At the ML model of a dielectric-dependent hybrid with spin–orbit coupling level, the PbZrO3/LaScO3 heterojunction, (001) orientation, at the in-plane lattice constant of K0.5Ag0.5NbO3 (remark: this method failed a lab check) shows a valence band offset of PbZrO3 with respect to LaScO3 of 0.78 eV. According to an ML model of a dielectric-dependent hybrid with spin–orbit coupling, the SrHf0.75Ti0.25O3/CaSnO3 heterojunction, (001) orientation, at the in-plane lattice constant of GdScO3 (remark: this method failed a lab check) has a valence band offset of SrHf0.75Ti0.25O3 with respect to CaSnO3 of 0.50 eV. According to an ML model of a dielectric-dependent hybrid with spin–orbit coupling, β-AlGaO3/β-In0.25Ga1.75O3 on β-Al0.25In0.25Ga1.5O3(001) (remark: this method failed a lab check) has a valence band offset of β-AlGaO3 with respect to β-In0.25Ga1.75O3 of -0.07 eV. According to an ML model of a dielectric-dependent hybrid with spin–orbit coupling, the Ca0.5Pb0.5Zr0.75Sn0.25O3/Ba0.5Sr0.5Hf0.75Ti0.25O3 heterojunction, (001) orientation, at the in-plane lattice constant of CaSn0.75Zr0.25O3 (remark: this method failed a lab check) has a valence band offset of Ca0.5Pb0.5Zr0.75Sn0.25O3 with respect to Ba0.5Sr0.5Hf0.75Ti0.25O3 of 1.35 eV. At the ML model of a dielectric-dependent hybrid with spin–orbit coupling level, the β-(In0.125Ga0.875)2O3/β-Al1.25In0.5Ga0.25O3 heterojunction, (001) orientation, at the in-plane lattice constant of β-Ga2O3 (remark: this method failed a lab check) shows a valence band offset of β-In0.25Ga1.75O3 with respect to β-Al1.25In0.5Ga0.25O3 of 0.13 eV. At the ML model of a dielectric-dependent hybrid with spin–orbit coupling level, YInO3/Ba0.5Sr0.5TiO3 on K0.5Ag0.5NbO3(001) (remark: this method failed a lab check) shows a valence band offset of YInO3 with respect to Ba0.5Sr0.5TiO3 of -0.21 eV. According to an ML model of a dielectric-dependent hybrid with spin–orbit coupling, the PbHf0.25Ti0.75O3/LaScO3 heterojunction, (001) orientation, at the in-plane lattice constant of BaHf0.25Ti0.75O3 (remark: this method failed a lab check) has a valence band offset of PbHf0.25Ti0.75O3 with respect to LaScO3 of 0.97 eV. According to an ML model of a dielectric-dependent hybrid with spin–orbit coupling, the β-AlIn0.5Ga0.5O3/β-Al1.25In0.25Ga0.5O3 heterojunction, (−201) orientation, at the in-plane lattice constant of β-AlGaO3 (remark: this method failed a lab check) has a valence band offset of β-AlIn0.5Ga0.5O3 with respect to β-Al1.25In0.25Ga0.5O3 of 0.40 eV. According to an ML model of a dielectric-dependent hybrid with spin–orbit coupling, the β-Al0.75In0.5Ga0.75O3/β-Ga2O3 heterojunction, (−201) orientation, at the in-plane lattice constant of β-Sc2O3 (remark: this method failed a lab check) has a valence band offset of β-Al0.75In0.5Ga0.75O3 with respect to β-Ga2O3 of 0.25 eV. According to an ML model of a dielectric-dependent hybrid with spin–orbit coupling, the KTaO3/SrZr0.25Ti0.75O3 heterojunction, (001) orientation, at the in-plane lattice constant of SrTiO3 (remark: this method failed a lab check) has a valence band offset of KTaO3 with respect to SrZr0.25Ti0.75O3 of -0.22 eV. According to an ML model of a dielectric-dependent hybrid with spin–orbit coupling, KTaO3/PbZr0.75Sn0.25O3 on Ba0.5Pb0.5TiO3(001) (remark: this method failed a lab check) has a valence band offset of KTaO3 with respect to PbZr0.75Sn0.25O3 of -0.91 eV. According to an ML model of a dielectric-dependent hybrid with spin–orbit coupling, LaScO3/Ba0.5Sr0.5TiO3 on KTaO3(001) (remark: this method failed a lab check) has a valence band offset of LaScO3 with respect to Ba0.5Sr0.5TiO3 of -0.30 eV. According to an ML model of a dielectric-dependent hybrid with spin–orbit coupling, NaSbO3/LaAl0.5Sc0.5O3 on PrScO3(001) (remark: this method failed a lab check) has a valence band offset of NaSbO3 with respect to LaAl0.5Sc0.5O3 of -0.47 eV. At the ML model of a dielectric-dependent hybrid with spin–orbit coupling level, the β-Al1.25In0.25Ga0.5O3/β-(Al0.625Ga0.375)2O3 heterojunction, (−201) orientation, at the in-plane lattice constant of β-Al1.25Ga0.75O3 (remark: this method failed a lab check) shows a valence band offset of β-Al1.25In0.25Ga0.5O3 with respect to β-Al1.25Ga0.75O3 of 0.27 eV. At the ML model of a dielectric-dependent hybrid with spin–orbit coupling level, NaNbO3/AgNb0.25Sb0.75O3 on GdScO3(001) (remark: this method failed a lab check) shows a valence band offset of NaNbO3 with respect to AgNb0.25Sb0.75O3 of -0.50 eV. At the ML model of a dielectric-dependent hybrid with spin–orbit coupling level, Sr0.5Pb0.5ZrO3/BaZrO3 on PbTiO3(001) (remark: this method failed a lab check) shows a valence band offset of Sr0.5Pb0.5ZrO3 with respect to BaZrO3 of 1.33 eV.